Neural-network predictions for possibly hypothetical materials (not calculations).

We ran ML-DFT-r2SCAN on the (0001) surface of Cs2Cu7Sb2 (P321) and found that its γ$_{surf}$ is 0.13 J/m2. We ran ML-DFT-r2SCAN on the (1 1 0) surface of orthorhombic LiMg$_2$YTe$_4$ (Pmn2$_1$) and found that its VBM depth below vacuum is 6.01 eV. When amorphous Te47Al34H19 oxide is calculated with an ML model of a learned potential, the density is 3.97 g/cc. We ran ML-DFT-r2SCAN on orthorhombic Mg$_3$Zn$_9$Ga$_{18}$Ni$_4$Ir$_2$ (Pmma) and found that its formation energy is -0.23 eV per atom. We ran ML-r²SCAN+rVV10 on Mn6V5HO19 (P4/nnc) and found that its shear modulus μ is 41.2 GPa. We ran ML-DFT-r2SCAN on orthorhombic Ba$_6$Ti$_2$In (Immm) and found that its Drude plasma frequency is 1.25 eV. When trigonal La$_3$MgAl$_9$Pt$_2$ (P321) is calculated with ML-DFT-r2SCAN, the Drude plasma frequency is 2.80 eV. When the junction between In$_{0.0625}$Al$_{0.8125}$Ga$_{0.125}$As$_{0.9375}$Sb$_{0.0625}$ and In$_{0.25}$Al$_{0.75}$P on GaAs(001) is calculated with ML-HSE06+SOC (remark: this method failed a lab check), the valence band offset ΔE$_v$ (positive if lower in In$_{0.25}$Al$_{0.75}$P) is 0.58 eV. We ran ML-DFT-r2SCAN on amorphous Ni$_{68}$Cu$_{15}$Al$_6$B$_{11}$ (at.%) (remark: a learned potential made the glass; the modulus is about 15% above a fully relaxed glass's) and found that its Young's modulus of elasticity is 118 GPa. We ran ML-DFT-HSE06 on the (0 1 1) surface of orthorhombic Ba$_2$CaAs$_4$ (Fdd2) (from the bulk band edges) and found that its VBM depth below vacuum is 3.66 eV. We ran ML-DFT-r2SCAN on hexagonal Ba$_4$Al$_3$Ge$_5$ (P-6m2) and found that its Drude plasma frequency is 3.11 eV. We ran ML-DFT-r2SCAN on monoclinic HfZrCoSi$_2$ (C2/m) and found that its estimated electronic band gap is 0.00 eV. We ran ML-r²SCAN+rVV10 on BiIn3DySb3Se12 (P-1) (remark: without LO-TO splitting) and found that its highest Γ-point phonon frequency is 226 1/cm. When Rh/In site exchange in hexagonal Y$_2$Rh$_{12}$In$_7$ (P-6) (charge: 0) is calculated with ML-DFT-r2SCAN, the antisite pair formation energy (nearby sites) is 0.90 eV. When amorphous Ga$_{17}$Ge$_{10}$Te$_{41}$Se$_{32}$ (at.%) is calculated with ML-r²SCAN+rVV10 (remark: a learned potential made the glass), the density is 5.07 g/cc. When orthorhombic Al$_{10}$Te$_{10}$Se$_3$S$_2$ (Imm2) is calculated with ML-r²SCAN and r²SCAN+rVV10, the static ε$_r$ is 8.7. When amorphous Y$_{0.57}$Si$_{0.3}$Zr$_{0.13}$O$_{0.86}$N$_{0.57}$ is calculated with ML-r²SCAN with HSE06's shift (remark: a learned potential made the glass; this method failed a lab check), the estimated Tauc gap is 3.75 eV. We ran ML-r²SCAN+rVV10 with HSE06 band edges on $\mathrm{K_{Ba}}$ in cubic BaTe (Fm-3m) (remark: further charges may be stable) and found that its (-/0) defect level above the top of the valence band is 0.18 eV. When 1L BiOCl supported on ZrSiTe is calculated with ML-r²SCAN+rVV10, the unrelaxed work of adhesion is 0.20 J/m2. We ran ML-r²SCAN with hybrid band edges on an a-Ti$_{0.9}$Ga$_{0.1}$O$_{1.42}$N$_{0.35}$ gate dielectric on GaN (remark: a learned potential made the glass; this method failed a lab check) and found that its conduction band offset ΔE$_c$ (positive if lower in GaN) is 0.30 eV. We ran ML-DFT-r2SCAN on Y8Zr2Ag6Pd31Pt2 (P4/mmm) and found that its Drude plasma frequency is 3.17 eV. We ran ML-r²SCAN+rVV10 on Ru (0001) on an OsB$_2$ (110) (ruthenium diboride structure) substrate (remark: this method failed a lab check) and found that its ideal work of separation (W$_{sep}$) is 4.77 J/m2. When amorphous Ta$_2$O$_5$–WO$_3$–Al$_2$O$_3$–TiO$_2$ (30.4 mol% Ta$_2$O$_5$, 37.7 mol% WO$_3$, 14.5 mol% Al$_2$O$_3$, 17.4 mol% TiO$_2$) is calculated with ML-r²SCAN with HSE06's shift (remark: a learned potential made the glass; this method failed a lab check), the estimated Tauc gap is 4.24 eV. We ran ML-r²SCAN+rVV10 with HSE06 band edges on Te on Ge's site in PdGeO4 (C2/m) (remark: further charges may be stable) and found that its (0/+) defect level above the top of the valence band is 1.93 eV. When orthorhombic K$_8$Ta$_4$SeS$_{20}$O (Pca2$_1$) is calculated with ML-r²SCAN+rVV10, the valence-band hole effective mass is 8.9 m0. When AuZn on a Ge (001) substrate is calculated with ML-DFT-r2SCAN, the interface energy E$_{int}$ is 0.74 J/m2. We ran ML-r²SCAN+rVV10 with HSE06 band edges on the cubic CoSi$_2$ (111)/tetragonal BaHfN$_2$ (001) interface, fit 2 (remark: this method failed a lab check) and found that its Schottky barrier Φ$_n$ is 1.94 eV. When Rb2Cr3InO10 (R-3) is calculated with ML-DFT-r2SCAN (remark: without LO-TO splitting), the highest Γ-point phonon frequency is 971 1/cm. When $\mathrm{Sn_{In}}$ in tetragonal InAlP$_2$ (P-4m2) (defect formation energy minimized over growth conditions) is calculated with ML-r²SCAN with HSE06 band edges (remark: further charges may be stable), the formation energy (E$_F$ = E$_g$/2) is 0.10 eV. We ran ML-DFT-r2SCAN on LaCu$_2$ on a ZnTe (001) substrate and found that its interface energy E$_{int}$ is -1.13 J/m2. We ran ML-DFT-r2SCAN on orthorhombic BaAsF$_5$ (Pbcm) and found that its electron effective mass is 1.36 m0. We ran ML-r²SCAN+rVV10 with HSE06 band edges on a cubic GaP (110)/cubic InP (110) heterostructure and found that its valence band offset ΔE$_v$ (positive if lower in InP) is 0.04 eV.